Provenance: each value below was estimated by a machine-learned model emulating the named method, and none was calculated or measured. Some random noise has been added.

What does ML-HSE06 give for the binding energy (drop in energy from two distant neutral defects to one neutral pair) of the 1NN complex of Mn occupying one Ga site with Bi substituting for Sb in zinc-blende GaSb? 0.6 eV.
Using ML-HSE06, we find that the binding energy for the C_As substitutional defect next to interstitial Fe in BAs (remark: all defects neutral) is about 1.9 eV.
Estimated neutral binding energy (referenced to the two isolated neutral defects, positive if pairing is favoured) for Ag occupying one Ge site paired with Re occupying one Si site at nearest-neighbour distance in SiGe, ordered as zinc blende (the real alloy is random) (ML-HSE06): 1.10 eV.
In this work, the separation energy per unit area (after relaxation, impurity kept on the side that minimizes the energy) for the Cu(001)/N-ended tungsten carbide-type TaN(10-12) interface with H at a coverage of 1/2 ML (remark: this method has passed no lab check, and failed one on pairs that react) at the ML-r2SCAN+rVV10 level is 1.8 J/m².
Estimated work of adhesion (energy per area to part the interface into relaxed surfaces, leaving the impurity where the energy is lower) for the Tl(0001)/rock salt-type ZrC(001) boundary decorated with 5.8 atoms of Mn per square nanometre (remark: this method has passed no lab check, and failed one on pairs that react) (ML-r2SCAN+rVV10): 1.78 J/m2.
In the case of monolayer WSe2 containing Sc on the W sublattice and a single S adatom as nearest neighbours, the binding energy (neutral pair relative to its separate neutral parts, positive if bound) from ML-HSE06 is 1.3 eV.
For the work of separation after relaxation of FeSi-type RhSi(110) coated with Pb(001), with N at an areal density of 8.6 nm^-2 at the boundary (remark: not checked against measurements), ML-r2SCAN yields 0.89 J/m².
In the case of a layer of NiAl(110) on a substrate of Y-ended aluminium diboride-type YB2(11-21) with N at a dose of 9.1e14 cm^-2 sandwiched between them (remark: this method has passed no lab check, and failed one on pairs that react), the relaxed work of separation (impurity left on the energetically preferred surface) from ML-r2SCAN+rVV10 is 0.97 J/m2.
In the case of substitutional Sc on the Si site next to Al occupying one Ge site in SiGe, ordered as zinc blende (the real alloy is random), the neutral-state binding energy from ML-HSE06 is 0.7 eV.
Property: work of separation after relaxation; system: the Ir(111)/ruthenium diboride-type RuB2(110) interface with 3.0 atoms of C per square nanometre (remark: this method has passed no lab check, and failed one on pairs that react); ML-r2SCAN+rVV10 value: 3.7 J/m2.
Modelling Sn at a site normally held by Mo and an adsorbed Mn atom side by side in monolayer MoS2 with ML-HSE06, one finds that the binding energy (energy released when two neutral defects form a neutral pair) is 3.12 eV.
Estimated pair dissociation energy (energy needed to split the neutral pair into isolated neutral defects) for the first-neighbour pair formed by vanadium substituting for Ge and Be at a site normally held by Ge in SiGe, ordered as zinc blende (the real alloy is random) (ML-HSE06): 0.8 eV.
In the ML-HSE06 description of Mo at an interstitial site adjacent to a vacant Ti site in anatase TiO2, the binding energy (energy released when two neutral defects form a neutral pair) is 8.90 eV.
The ML-HSE06 number for the neutral-pair binding energy of a defect pair in germanium with interstitial H next to Na at an interstitial site is about 0.8 eV.
